Machine-learning estimates, not calculations

Calculations on C on O's site next to Mg on Zn's site in wurtzite ZnO with ML-estimated HSE06 (remark: shallow levels aren't counted) yield a +4/+2 charge-state transition energy above the VBM of 0.46 eV.
With ML-HSE06, we obtain for the first-neighbour pair formed by C on the Ga sublattice and one N atom in place of a host Ga atom in wurtzite GaN (remark: shallow levels aren't counted) a transition level for +3/+2 relative to the VBM of 0.53 eV.
Calculations on diffusing Mn interstitials in the +3 charge state in Al2O3 [C2/m] (θ-phase) with ML-r2SCAN yield a hopping barrier for long-range diffusion of 0.9 eV.
Calculations on Te on C's site next to interstitial N in 4H-SiC [P63mc] with estimated HSE06 yield a binding energy (positive if they attract) (Te_C(+2) + N_i(-1) → Te_C–N_i(+1)) of 1.24 eV.
Calculations on C migration by the vacancy mechanism in Rh [Fm-3m] (fcc, on Rh's site, paired with a vacancy of Rh) with surrogate r2SCAN yield a migration barrier of 1.28 eV.
Calculations on the Ge_In-Fe_i complex in c-In2O3 with ML-estimated HSE06 yield a charge-conserving binding energy for Ge_In(+1) + Fe_i(0) → Ge_In–Fe_i(+1) of 0.21 eV.
With ML-HSE06, we obtain for the La_Cd-Cr_i complex in zinc-blende CdTe (remark: shallow levels aren't counted) a +3/+2 thermodynamic level (from VBM) of 0.06 eV.
Calculations on a complex of a Zn atom occupying a Zr site and a vacancy on the Zr site in HfZrO4 [Pc] (an ordered alloy) with ML-HSE06 yield a neutral complex dissociation energy of 1.37 eV.
Calculations on the Ga_P-O_P complex in zinc-blende InP [F-43m] with ML-estimated HSE06 yield an equilibrium binding energy at the valence band's top of -0.01 eV.
Calculations on the first-neighbour pair formed by substitutional S on the Si site and the Pd_Si substitutional defect in diamond cubic Si [Fd-3m] with ML-predicted HSE06 (remark: shallow levels aren't counted) yield a thermodynamic +2/+1 level above the valence band of 0.24 eV.
With surrogate HSE06, we obtain for Nb on the W site beside Be in place of one W atom in tungstenite (WS2) [P63/mmc] (remark: shallow levels aren't counted) a -2/-3 charge-state transition energy above the VBM of 1.29 eV.
Calculations on interstitial Co with Ti occupying one B site as its nearest neighbour in h-BN with estimated HSE06 (remark: shallow levels aren't counted) yield a +1/0 ionization level above the VBM of 3.2 eV.
With estimated HSE06, we obtain for Ni substituting for W as a nearest neighbour of Hf substituting for W in bulk 2H-WSe2 a fixed-charge binding energy (q = -2) of 0.1 eV.
With ML-estimated r2SCAN, we obtain for Ge_i with charge -2 in rock-salt MgO a migration barrier of 1.16 eV.
Calculations on the Ni interstitial carrying total charge 0 in LaAlO3 [R-3c] (rhombohedral) with ML-estimated r2SCAN yield a diffusion barrier of 1 eV.
With ML-predicted r2SCAN, we obtain for Br in interstitial configuration in charge state -1 in GeO2 [P42/mnm] (rutile) a hopping barrier for long-range diffusion of 0.55 eV.
With surrogate HSE06, we obtain for the nearest-neighbour configuration of the O_i defect and a single Sr atom replacing Zr in monoclinic ZrO2 a complex binding energy for total charge 0 of 1.5 eV.
Calculations on Ti in interstitial configuration in the +1 charge state in HfO2 [P21/c] (monoclinic) with ML-estimated r2SCAN yield a migration enthalpy of 2.86 eV.
Calculations on W_C–V_C pair in rock-salt TiC with surrogate r2SCAN yield a kinetic barrier to long-range diffusion of 4.59 eV.
With estimated HSE06, we obtain for Y in place of one Si atom paired with a K interstitial in alpha-quartz SiO2 [P3221] (remark: shallow levels aren't counted) a thermodynamic charge transition level (+1/0) from the valence band of 1.34 eV.
Calculations on Ag on Si's site next to interstitial H in zinc-blende SiGe [F-43m] (an ordered alloy) with surrogate HSE06 yield a binding energy for all-neutral constituents of 1.35 eV.
With estimated r2SCAN, we obtain for Te_P + V_P complex, q = +2 in GaP (zinc-blende) an activation energy for migration of 2.96 eV.
With estimated HSE06, we obtain for the Ag-on-Ga substitution adjacent to one N atom in place of a host O atom in InGaZnO4 [P2/m] (an ordered alloy) a binding energy evaluated at the valence band's top of 1.93 eV.
With surrogate HSE06, we obtain for an extra Co atom between lattice sites as a nearest neighbour of Mg occupying one Sn site in rutile SnO2 (remark: shallow levels aren't counted) a ε(+2/+1) measured down from the conduction band edge of 2.66 eV.
With ML-predicted HSE06, we obtain for lithium in place of one molybdenum atom paired with phosphorus at a sulfur site in bulk 2H-MoS2 a reaction energy gain for Li_Mo(0) + P_S(-1) + h⁺ → Li_Mo–P_S(0) of 1.43 eV.
With estimated HSE06, we obtain for Al in place of one Si atom paired with an extra, interstitial C atom in β-Si3N4 an association energy for Al_Si(-1) + C_i(+2) → Al_Si–C_i(+1) of 1.71 eV.
Calculations on the Te-on-Ge substitution in the first coordination shell of a vacancy on the Ge sublattice in diamond-cubic Ge [Fd-3m] with ML-predicted HSE06 yield an energy gain upon Te_Ge(+2) + v_Ge(-2) → Te_Ge–v_Ge(0) of 2.06 eV.
Calculations on a nearest-neighbor pair of Hf at a Ga site and Ag on the Ga site in zinc-blende GaSb with ML-HSE06 yield a binding energy (Fermi level at mid-gap) of 0.46 eV.
With surrogate HSE06, we obtain for one Ni atom in an interstitial position immediately neighbouring a single As atom replacing Si in zircon-type HfSiO4 a binding energy (positive if they attract) (As_Si(+1) + Ni_i(0) → As_Si–Ni_i(+1)) of 0.55 eV.
With surrogate HSE06, we obtain for K on Si's site next to P on O's site in zircon-type ZrSiO4 a binding energy with pair and constituents neutral of 5.95 eV.
With ML-HSE06, we obtain for In on Ga's site next to Lu on Ga's site in β-Ga2O3 a binding energy with pair and constituents neutral of -0.02 eV.
Calculations on substitutional Nb on the Ti site next to the Cu interstitial in rutile TiO2 with ML-predicted HSE06 yield a binding energy for Nb_Ti(+1) + Cu_i(+1) → Nb_Ti–Cu_i(+2) of 0.06 eV.